## NdTiSi (P4/nmm, #129)
ML-r2SCAN results
Poisson ratio: 0.248

## KIn4As3 (P-3m1)
ML-r2SCAN+rVV10 results
interband ε2 (1.5 eV): 3.65